Surrogate-model predictions for possibly hypothetical materials

When Cr5Si [R3m] is calculated with ML-DFT-r2SCAN, the spin polarisation of current is 0 %.
We ran ML-DFT-r2SCAN on Ge3Mn2Pd10Pt [Pbam, orthorhombic] and found that its spin polarisation of current is 30 %.
We ran ML-DFT-r2SCAN on IrLa8Pt2 [C2/m, monoclinic] and found that its spin polarisation of current is 5 %.
We ran ML-DFT-r2SCAN on Sc3Co9Si8 [Amm2] and found that its spin polarisation of current is 11 %.